All values below are estimates from a machine-learned model of what the named method would give, not calculations or measurements. Some random noise has been added.

Checked the ML-r²SCAN segregation energy (best interface site versus semiconductor bulk, negative values favour pile-up) for nitrogen at a site normally held by Si at the boundary between Si(110) and a film of Al (remark: an idealized interface) and got -2.49 eV.
For a system consisting of an As substitutional on Ge paired with the vanadium interstitial in zinc-blende Si0.5Ge0.5 (an ordered alloy), the ML-HSE06 E_bind (neutral pair from neutral constituents, energy released on pairing) is 0.6 eV.
Within the ML-r2SCAN+rVV10 approximation, the separation energy per unit area (after relaxation, impurity kept on the side that minimizes the energy) for the Pd(111)-on-HfO2(210) (polar orthorhombic hafnia structure) interface carrying boron at 1/3 monolayer coverage (remark: this method failed a lab check: a work of adhesion's change between two substrates) takes the value 1.67 J/m2.
The ML-r²SCAN prediction for the interface segregation energy (referenced to the dopant inside the semiconductor, negative if the best interface site attracts it) of substitutional carbon placed at the Mg-on-Ge(100) interface (remark: an idealized interface) is about -0.5 eV.
We consider the In(101)-on-Ta-ended TaN(0001) (tungsten carbide structure) interface carrying 1.0e15 manganese atoms per square centimetre (remark: not checked against measurements), for which the ML-r²SCAN interfacial work of separation is about 3.2 J/m2.
With the ML-r²SCAN functional, the segregation energy per atom (most stable interface position minus a position inside the semiconductor) for the BaGe (relaxed from COD 2311050)/Si(100) interface with bismuth substituting for Si (remark: an idealized interface) works out to -1.1 eV.
As for a cluster of four Be substituted next to a vacancy in diamond-cubic germanium (Fd-3m) with an interstitial iron atom attached (remark: all defects neutral), the interstitial-to-cluster binding energy with ML-HSE06 comes out at about 1.9 eV.
The ML-r2SCAN+rVV10 result for the relaxed separation work of the W(110)/HfO2(-111) (baddeleyite structure) junction incorporating 10.3 hydrogen atoms per square nanometre (remark: this method failed a lab check: a work of adhesion's change between two substrates) is about 1.1 J/m2.
System: Ta on Zn's site next to interstitial Nb in zinc-blende ZnS (F-43m); functional: ML-HSE06; binding energy of the complex (isolated defects minus complex) for neutral pair from neutral constituents: 2.3 eV.
The table lists the ML-r2SCAN+rVV10 interfacial work of separation (both surfaces relaxed, impurity retained by the one that binds it more strongly) for the Ir(111)/KCl(001) (rock salt structure) interface after the addition of 1/2 ML of sulfur (remark: this method failed a lab check: a work of adhesion's change between two substrates) as 0.4 J/m2.
Based on ML-HSE06, the neutral-state binding energy for 1L MoTe2 containing an added zinc atom on top of the layer and a single hydrogen atom replacing Mo as nearest neighbours is estimated at 2.7 eV.
The ML-HSE06 result for the complex binding energy (energy cost of separating the pair) for neutral pair from neutral constituents of an interstitial Au atom adjacent to an interstitial Pd atom (Au(i)–Pd(i)) in zinc-blende SiGe (ordered alloy) is 0.69 eV.
Modelling a defect pair of a substitutional H atom and Li at an interstitial site in α-germanium with ML-HSE06, one finds that the E<sub>bind</sub> for neutral defects (energy released on pairing) is 1.20 eV.
For the nitrogen-on-Si substitution located at the SiGe(100)/RuO2 boundary (remark: an idealized interface), ML-r²SCAN gives the minimum segregation energy (interface minus semiconductor interior, at the most favourable site) as -1.76 eV.
For the Mn–P complex (Mn_Ge–P_Ge) in germanium (Ge), the ML-HSE06 binding energy (positive if they attract) (between neutral defects) is 1.6 eV.
In the case of an overlayer of Ag(111) on TaN-ended Ta2N(-12-11) (ε-Fe2N structure) with a sheet density of 5.9e14 nitrogen atoms per cm² at the buried interface (remark: this method has passed no lab check, and failed one on pairs that react), the work of adhesion (energy per area to part the interface into relaxed surfaces, leaving the impurity where the energy is lower) from ML-r2SCAN+rVV10 is 1.36 J/m2.
ML-r²SCAN predicts the relaxed separation work (lower of the values for leaving the impurity on the film or on the substrate) for an overlayer of La(111) on Al-ended Ti3AlC2(0001) (312 MAX structure) with 12.3 sulfur atoms per square nanometre at the buried interface (remark: not checked against measurements) to be 0.0 J/m2.
